Estimates for ideal, clean interfaces

- Sr(111) deposited on MoN(0001): surrogate r2SCAN+rVV10 (remark: this method has passed no lab check, and failed one on pairs that react) work of separation 2.76 J/m²